# Output of a DFT surrogate for materials that may not exist (not first-principles results)

We ran ML-r²SCAN+rVV10 on monolayer SnO on As(0001) and found that its work per unit area to rigidly separate the interface is 0.22 J/m^2. When monolayer ZrS3 on Cu(100) is calculated with ML-r²SCAN+rVV10, the work per unit area to rigidly separate the interface is 2.07 J/m^2. When monolayer PtTe2 on NiSi2(110) is calculated with ML-r²SCAN+rVV10, the work per unit area to rigidly separate the interface is 0.65 J/m^2. We ran ML-r²SCAN+rVV10 on ML Sb2Te3 in contact with NiAl (110) and found that its work per unit area to rigidly separate the interface is 1.02 J/m^2. We ran ML-r²SCAN+rVV10 on ML ZrS3 in contact with Ag (100) and found that its work per unit area to rigidly separate the interface is 0.77 J/m^2. When monolayer SnSe2 on Cu3Au(111) is calculated with ML-r²SCAN+rVV10, the work per unit area to rigidly separate the interface is 1.36 J/m^2. When ML BiOI in contact with Pt (100) is calculated with ML-r²SCAN+rVV10, the work per unit area to rigidly separate the interface is 0.97 J/m^2. When monolayer SnSe on Cu(110) is calculated with ML-r²SCAN+rVV10, the work per unit area to rigidly separate the interface is 1.56 J/m^2. We ran ML-r²SCAN+rVV10 on monolayer PtS2 on Pd(110) and found that its work per unit area to rigidly separate the interface is 1.86 J/m^2. We ran ML-r²SCAN+rVV10 on ML PtS2 in contact with As (0001) and found that its work per unit area to rigidly separate the interface is 0.28 J/m^2. When ML HfSe2 in contact with Ta (100) is calculated with ML-r²SCAN+rVV10, the work per unit area to rigidly separate the interface is 2.21 J/m^2. When ML BiOCl in contact with NiTe2 is calculated with ML-r²SCAN+rVV10, the work per unit area to rigidly separate the interface is 0.23 J/m^2. We ran ML-r²SCAN+rVV10 on ML α-In2Se3 (tetrahedral In down) in contact with W (110) and found that its work per unit area to rigidly separate the interface is 5.14 J/m^2. We ran ML-r²SCAN+rVV10 on ML GaS in contact with Ti (0001) and found that its work per unit area to rigidly separate the interface is 5.99 J/m^2. We ran ML-r²SCAN+rVV10 on ML SnS in contact with Ir (111) and found that its work per unit area to rigidly separate the interface is 1.86 J/m^2. When monolayer Bi2Se3 on Pt3Sn(111) is calculated with ML-r²SCAN+rVV10, the work per unit area to rigidly separate the interface is 0.83 J/m^2.